compound & space group & case & theory & remark & ionization potential [eV] \\
\hline
Ag2S4SnTi & Pmn21 & (120) facet & ML-DFT-r2SCAN & - & 5.72 \\
AsK2O6Sb & Pnma & (121) facet & ML-DFT-r2SCAN & - & 5.98 \\
AsIn3Se3 & P213 & (100) facet & ML-r2SCAN+rVV10 & - & 5.66 \\
AgCaLiS4W & Pnma & (410) facet & ML-DFT-r2SCAN & - & 4.91 \\
AsSb3Se6 & P21/m & (001) facet & ML-r2SCAN+D4 & - & 5.13 \\
BiCl6Sb & Pmn21 & (100) facet & ML-DFT-r2SCAN & - & 7.61 \\
AlBr2CsO & Pbcm & (010) facet & ML-DFT-r2SCAN & - & 6.40 \\
KCaAs & P4/nmm & (001) surface & ML-DFT-r2SCAN & - & 2.58 \\
iron(III) tantalate (FeTaO4) & I41md & (100) facet & ML-DFT-r2SCAN & - & 7.28 \\
GeMg3Sc2Te4 & C2/m & (201) facet & ML-DFT-r2SCAN & - & 4.46 \\
Rb3WO3F3 & R3 & (10-11) surface & ML-DFT-r2SCAN & - & 5.31 \\
AgAs3Ge12Si16 & P1 & (001) facet & ML-DFT-r2SCAN & - & 4.80 \\
Na2Pb2S3 & R-3m & (0001) facet & ML-r2SCAN+rVV10 & - & 3.03 \\
FeAsTe & Pbca & (110) surface & ML-r2SCAN+D4 & - & 4.94 \\
BaO6PaTa & Pna21 & (100) facet & ML-DFT-r2SCAN & - & 5.57 \\
sodium metavanadate (NaVO3) & P4/mbm & (101) facet & ML-DFT-r2SCAN & - & 7.03 \\
Bi2Pt2O7 & Fd-3m & (111) surface & ML-r2SCAN+rVV10 & - & 5.12 \\
Sm3AlO6 & Cmc21 & (110) surface & ML-DFT-r2SCAN & 4f levels left out & 5.20 \\
BeCdSe2 & Cm & (001) facet & ML-r2SCAN+rVV10 & - & 5.85 \\
lithium metaborate (LiBO2) & I-42d & (102) facet & ML-DFT-r2SCAN & - & 6.64 \\
BaO2Tl2 & R-3m & (10-11) facet & ML-DFT-r2SCAN & - & 4.09 \\
HfSnO3 & R-3 & (11-26) surface & ML-DFT-r2SCAN & - & 5.38 \\
In6RaS11Tl2 & P-1 & (11-1) facet & ML-DFT-r2SCAN & - & 5.62 \\
Cl4Na2Sr & Pnma & (001) facet & ML-DFT-r2SCAN & - & 7.22 \\